ML-r2SCAN+rVV10 gives a (130)-oriented orthorhombic MgLuCsTe$_3$ surface [#63] a surface energy of 0.36 J/m2.
ML-DFT (r2SCAN) predicts that monoclinic IrSn$_2$VNb$_4$Ta [#11] has a plasma frequency of 2.62 eV.
ML-r2SCAN+rVV10 predicts that a (10$\bar{1}$7)-oriented rhombohedral Sc$_4$Ca$_3$O$_9$ surface [#148] has a surface energy of 1.48 J/m2.
ML-DFT (r2SCAN) predicts that cubic PdAgTe [#216] has a shear modulus of 12.4 GPa.
ML-DFT (r2SCAN) gives orthorhombic PdMg$_2$La [#63] a bulk modulus of 54 GPa.
ML-DFT (r2SCAN) predicts that Zr6MoAg [I4/mmm] has an energy of formation of 0.01 eV/atom.
ML-DFT (r2SCAN) predicts that triclinic Sn$_2$Sc$_5$CsSe$_2$O$_{16}$ [#2] has an electronic permittivity by r2SCAN of 3.54.
ML-DFT (r2SCAN) gives cubic SnPd$_2$La [#225] a plasma frequency of 4.28 eV.
ML-r2SCAN with HSE06 band edges predicts that a ZrRu$_2$/F-terminated diamond(111) stack (remark: this method failed a lab check) has an electron barrier of 0.52 eV.
ML-r2SCAN+rVV10 gives Mg7Bi [Fm-3m] an estimated band gap of 0.00 eV.
ML-r2SCAN+rVV10 with HSE06 band edges gives P2/c YTaO4(11-1) on P-3m1 SrMg2As2(0001) a valence offset (film less substrate) of -4.10 eV.
ML-r2SCAN+rVV10 predicts that triclinic C$_6$H$_{12}$Cl$_2$HgN$_4$O$_3$ [#2] has a hole mass of 5.8 m_e.
ML-DFT-PBEsol predicts that tetragonal GaPt$_8$ [#139] has a phonon-limited resistivity at 300 K of 15.9 μΩ cm.
ML-r2SCAN+rVV10 with HSE06 band edges predicts that substitutional nickel on the copper site ($\mathrm{Ni_{Cu}}$) in emplectite (CuBiS$_2$) (in the growth that favours it most) (remark: further charges may be stable) has a formation energy with Fermi level in mid gap of 0.53 eV.
ML-DFT (r2SCAN) predicts that OsTa on amorphous ZrO$_2$ (remark: a learned potential made the glass) has a unrelaxed work of separation of 3.67 J/m².
ML-DFT (r2SCAN) predicts that Ga$_3$Cu on amorphous HfO$_2$, with 4.5 O/nm² at the interface (remark: a learned potential made the glass) has a unrelaxed work of separation of 2.62 J/m².